These calculated values have been blurred a little, so none is exact.

In the approximate r2SCAN meta-GGA description of a nearest-neighbor Ba_Hf–Zr_Hf pair in monoclinic hafnia (P2_1/c, monoclinic) (remark: the host may rearrange around Ba_Hf–Zr_Hf(+1); a lower state of Ba_Hf–Zr_Hf(+1) may be missing; the host may rearrange around Ba_Hf(+1); a lower state of Ba_Hf(+1) may be missing), the E_bind for Ba_Hf (q = +1) + Zr_Hf (q = 0) -> (Ba_Hf-Zr_Hf) (q = +1) (isolated defects minus complex) is about -0.04 eV.
When a nearest-neighbor As_Si–Mg_Si pair in low quartz (silicon dioxide) (remark: the host may rearrange around As_Si–Mg_Si(+2); the host may rearrange around Mg_Si(+1); a lower state of Mg_Si(+1) may be missing) is treated with approximate r2SCAN meta-GGA, the E_bind for As_Si (q = +1) + Mg_Si (q = +1) -> (As_Si-Mg_Si) (q = +2) (isolated defects minus complex) is 0.24 eV.
We report the approximate HSE06 hybrid DFT (2+/+) CTL above the VBM for a nearest-neighbor Ti_Hf–H_i pair in HfO2 (hafnia) (Pca2_1, orthorhombic) as about 0.9 eV.
When a (11-24) ruthenium grain boundary (form 2) with both the spacious and the compressed lattice site vacant is treated with approximate r2SCAN meta-GGA, the E_seg per defect is about -1.23 eV.
Result for a Σ13(320) grain boundary in copper with sulfur segregated to interstitial site 1, approximate r2SCAN (VASP, on a learned potential's structure, cutoff ev: 450, mesh ang: 32) level, E_seg per defect: about -0.96 eV.
According to approximate HSE06 hybrid DFT, the maximum saddle-point energy of jumps in which the solute moves for Va_Ga-mediated Sn_Ga diffusion in GaP (gallium(III) phosphide) (q=-2) equals about 1.8 eV.
Evaluating the segregation free energy at grain boundaries (ΔF_seg) for Pd in Pt at 650 K with approximate r2SCAN meta-GGA gives 0.03 eV.
Based on approximate HSE06 hybrid DFT, the E_bind for neutral defects (isolated defects minus complex) for a nearest-neighbor Ga_Mg–Li_Mg pair in MgO (magnesia) is estimated at about 6.4 eV.
System: Al in place of Ge or Si at the interface of Si0.75Ge0.25 on Si(001) (1.69×10¹⁴ per cm²) (remark: the alloy is an ordered stand-in); functional: approximate r2SCAN meta-GGA; energy change on moving the impurity from the main interface site to the Si site in the bulk of Si0.75Ge0.25: -0.03 eV.
Note on Mo3Ga on a cadmium sulfide (000-1) substrate (remark: this method failed its lab check): EF − Ev at the interface with approximate r2SCAN with HSE06 band edges is 1.91 eV.
We report the approximate PBE0 (2+/+) CTL above the VBM for S on O's site next to Zr on Si's site in α-quartz SiO2 (P3221) (remark: the host may rearrange around S_O–Zr_Si(+2)) as 2.00 eV.
If approximate r2SCAN with HSE06 band edges is used for the crystalline Tc3Mo–alumina interface, interfacial oxygen 7 nm⁻² (remark: a learned potential made the glass; doubtful), the resulting EF − Ev at the interface is about 3.20 eV.
